Calculated results with some random noise added

compound & space group & case & method & remark & result \\
\hline
diamond cubic Si & - & Se in place of one Si atom beside N in place of one Si atom & approximate HSE06 & - & +1/0 charge-state transition energy above the VBM 0.24 eV \\
monoclinic HfO2 & P21/c & Ti occupying one Hf site and Si on the Hf sublattice on neighbouring sites & approximate HSE06 & Si_Hf–Ti_Hf(-4) may not be converged; some electrons of Si_Hf(-2) may be the host's own & binding energy (positive if they attract) (Si_Hf(-2) + Ti_Hf(-2) → Si_Hf–Ti_Hf(-4)) -0.08 eV \\
wurtzite AlN & P63mc & nearest-neighbour configuration of the Ge_Al substitutional defect and Zr occupying one Al site & approximate HSE06 & the host may rearrange around Ge_Al–Zr_Al(-2) & -1/-2 transition level relative to the CBM (downward) -0.15 eV \\
SiC & - & interstitial Mn with charge +1, 4H & approximate r2SCAN & The lowest form's or the saddle's largest moves, in the smaller cell and then in HSE06, add up to over 0.8 Å, so HSE06's value is less sure; At the highest saddle the closed shell isn't the lowest electronic state; If the spin changes on the way, to 2 unpaired electrons, the barrier in r2SCAN in the smaller cell could be as low as 3.01 eV; If the spin changes on the way, to 4 unpaired electrons, the barrier in r2SCAN could be as low as 2.41 eV; If the spin changes on the way, to 4 unpaired electrons, the barrier in HSE06 could be as low as 2.28 eV & migration barrier (within the (0 0 1) plane) 2.84 eV \\
α-Al2O3 & - & Zn on the Al site beside a C atom occupying an Al site & approximate HSE06 & - & thermodynamic charge transition level (+1/0) from the valence band 0.81 eV \\
monoclinic ZrO2 & P21/c & O vacancy & approximate HSE06 & - & E(+1/0) − E_VBM 4.07 eV \\